Estimated by a model fitted to DFT

According to ML-predicted r2SCAN+rVV10, Nb<sub>3</sub>Au(100) on hexagonal C(0001) has a work per unit area to separate the interface into two free surfaces of 1 J/m².
According to ML-predicted r2SCAN+rVV10, Cu<sub>3</sub>Al(100) on PdCoO<sub>2</sub>(01-12) has a work per unit area to separate the interface into two free surfaces of 2.3 J/m².
At the ML-predicted r2SCAN+rVV10 level, YCu<sub>5</sub>(0001) on SnS(100) (remark: this method failed a lab check: work of separation) shows a work per unit area to separate the interface into two free surfaces of 1.4 J/m².
According to ML-predicted r2SCAN+rVV10, hexagonal MoS<sub>2</sub>(0001) on Ba<sub>2</sub>HfS<sub>4</sub>(110) has a work per unit area to separate the interface into two free surfaces of 0.2 J/m².
According to ML-predicted r2SCAN+rVV10, Ba<sub>3</sub>MgNb<sub>2</sub>O<sub>9</sub>(11-20) on Ca<sub>3</sub>WO<sub>6</sub>(10-1) has a work per unit area to separate the interface into two free surfaces of 1.7 J/m².
At the ML-predicted r2SCAN+rVV10 level, Ti<sub>5</sub>Te<sub>4</sub>(110) on AgInSe<sub>2</sub>(101) (remark: this method failed a lab check: work of separation) shows a work per unit area to separate the interface into two free surfaces of 0.6 J/m².
At the ML-predicted r2SCAN+rVV10 level, Nb<sub>6</sub>C<sub>5</sub>(11-1) on NaN<sub>3</sub>(01-12) (remark: this method failed a lab check: work of separation) shows a work per unit area to separate the interface into two free surfaces of 1.2 J/m².
At the ML-predicted r2SCAN+rVV10 level, MgSb<sub>2</sub>O<sub>6</sub>(100) on Ca<sub>4</sub>Sb<sub>2</sub>O(001) shows a work per unit area to separate the interface into two free surfaces of 1.2 J/m².
At the ML-predicted r2SCAN+rVV10 level, PtSe<sub>2</sub>(0001) on BAs(111)A (remark: this method failed a lab check: work of separation) shows a work per unit area to separate the interface into two free surfaces of 0.9 J/m².
At the ML-predicted r2SCAN+rVV10 level, CoSn(10-10) on Ru(10-10) shows a work per unit area to separate the interface into two free surfaces of 4.6 J/m².
According to ML-predicted r2SCAN+rVV10, Pm-3m PrMg(100) on Pnma CaSnO3(001) (remark: this method failed a lab check: work of separation) has a work per unit area to separate the interface into two free surfaces of 3.4 J/m².
According to ML-predicted r2SCAN+rVV10, P-421c Pd4Se(110) on R-3 CaPtF6(01-12) (remark: this method failed a lab check: work of separation) has a work per unit area to separate the interface into two free surfaces of 0.8 J/m².